Machine-learning estimates, not calculations

## monoclinic HfO2, complex of Y at the Hf position and Ag at the Hf position (Y_Hf–Ag_Hf)
estimated HSE06 results
remark: shallow levels aren't counted
charge-state transition level (+1/0) referenced to the VBM: 0.4 eV